Surrogate-model predictions

We ran ML-HSE06 on substitutional Mn on the Mo sublattice paired with a W_Mo substitution in bulk 2H-MoS2 (remark: shallow levels aren't counted) and found that its E_C − ε(+1/0) is 1.12 eV.